# Neural-network predictions for real and hypothetical materials

When the (110) surface of SrLaSn8Rh2 intermetallic (space group Fddd) is calculated with ML-r2SCAN, the ΔE_H* (r2SCAN) is -0.21 eV.

When the (100) surface of barium bismuth aluminum selenide BaBiAlSe4 (space group P21/m) (from the bulk band edges) is calculated with ML-r2SCAN+rVV10, the VBM depth below vacuum is 5.42 eV.

When the a-SiO2–TcSi interface is calculated with ML-r2SCAN (remark: a learned potential made the glass; this method failed a lab check), the EWF is 4.38 eV.

When a Bi vacancy defect in Bi2O5Se (space group Aem2) is calculated with ML-r2SCAN+rVV10 with HSE06 band edges (remark: further charges may be stable), the donor level (0/+1) above Ev is 0.85 eV.

We ran ML-r2SCAN+rVV10 on Cu3NiSe10Sr4Th2 (space group Cm) and found that its ΔEf is -1.60 eV per atom.

When amorphous Lu51Hf41Si8 oxynitride with 13% N is calculated with ML-r2SCAN+rVV10 (remark: a learned potential made the glass), the density (d) is 9.01 g/cm3.

When amorphous Zr78Al14Cr8 oxynitride with 50% N is calculated with ML-r2SCAN (remark: a learned potential made the glass), the static dielectric constant is 26.2.

When an YGe/SiGe(110) Schottky contact is calculated with ML-r2SCAN with HSE06 band edges (remark: this method failed a lab check), the n-type SBH is 0.70 eV.

We ran ML-r2SCAN on a-SiO2-Ta2O5-La2O3 (molar ratio 79.5:10.8:9.6) (remark: a learned potential made the glass) and found that its E_form is -3.05 eV per atom.

When CuPd(110) on Mo-ended MoB2(0001) (rhombohedral MoB2 structure) is calculated with ML-r2SCAN+rVV10 (remark: this method failed a lab check), the ideal work of separation (W_sep) is 4.49 J/m^2.

We ran ML-r2SCAN on I3O18Pb2Rb3Tl4(12-31) (space group P-6) and found that its surface energy is 0.39 J/m^2.

We ran ML-r2SCAN on the a-HfO2–Ir3Sc interface, interfacial oxygen 2 nm⁻² (remark: a learned potential made the glass) and found that its unrelaxed W_sep is 3.66 J/m^2.

When a-SnO2-Bi2O3-In2O3-MgO (molar ratio 48.1:18.2:11.7:22.1) is calculated with ML-r2SCAN (remark: a learned potential made the glass), the static dielectric constant is 17.9.

We ran ML-r2SCAN+rVV10 on the (01-15) surface of Li2CaMg2Ge2 (space group R-3m) and found that its vacuum work function is 3.23 eV.

We ran ML-r2SCAN+rVV10 on Cs3BaY2ScSe7 (space group P1) and found that its ΔEf is -2.01 eV per atom.

When a-GeO2-ZrO2-BaO (molar ratio 42:29:29) is calculated with ML-r2SCAN+rVV10 (remark: a learned potential made the glass), the E is 67 GPa.